Estimates, from a fitted model

For each compound: ML-estimated zero-frequency dielectric constant; ML-estimated characteristic Debye temperature [kelvins]; ML-estimated band gap [eV]; ML-estimated high-frequency permittivity
Sr2NdVO6 is 18.1, 385, 3.01, 3.98
SrBrI is 8.9, 156, 5.54, 3.67
Ta4Sr2Ca3S15 is 31.9, 273, 1.58, 7.6
monoclinic LaAg(SiO3)2 (C2/c) is 10.2, 380, 4.36, 3.13
Ba2Yb0.02La0.98NbCe0.018O6.04 is 46.4, 335, 3.95, 4.49
Ca0.9Sr0.1H2SeO4 is 7.6, 349, 5.08, 2.95
CoSnSeO6 is 10.4, 461, 2.56, 3.79
Sr5Ta2Sb2O15 is 21.9, 440, 4.19, 3.88
SrW0.96S0.04O4 is 8.7, 314, 4.92, 3.43
Pr2NiSnO6 is 18.3, 434, 3.18, 4.36
SrCu3Ge4O12 is 17.6, 639, 2.38, 4.56
LiGaCl4 (lithium tetrachlorogallate) is 4.98, 198, 6.05, 2.63
Eu2Al5Te9Cl is 11.6, 183, 1.83, 6.2
GeIr2O5 is 10.1, 367, 1.94, 6.4
Ga2Si2O7 is 7.7, 613, 6.38, 2.92
Ca0.95Mn0.05Al0.16Co0.92Si1.92O6 is 8.4, 605, 3.80, 2.99
Ca3Ta3LaO12 is 31.0, 432, 4.57, 4.12
B2Co9Te9O30 is 12.0, 332, 3.29, 4.19
Zn3WO6 is 22.7, 388, 3.44, 4.43
Rb3SbO4 is 7.3, 214, 3.86, 2.65
CeAlS2O is 18.8, 361, 2.04, 5.7
RhOCl is 8.1, 261, 1.63, 6.7
Li2TiCdO4 is 15.3, 485, 3.86, 4.01
Sc2NiAs2F18 is 4.60, 271, 5.73, 1.94
Ga2CuS4 is 9.8, 306, 1.56, 6.5
Sr0.04Ba1.96DyNbCe0.018O6.04 is 41.0, 429, 3.76, 4.48
Y(BO2)3 is 8.5, 702, 7.15, 3.09
Sr3Br2O2 is 9.8, 257, 5.05, 3.29
KTe3 is 20.8, 148, 0.77, 12.6
Ca0.3Sr0.7MnO3 is 39.5, 551, 1.69, 6.6
Sr4LaB3O10 is 11.2, 399, 5.86, 3.03
Si2P2O is 9.3, 448, 2.50, 6.3